Machine-learning estimates, not calculations

According to surrogate r2SCAN+rVV10, a cubic FeRh(110)/fcc Pt(110) stack has a work of separation per unit area of 4.57 J m-2.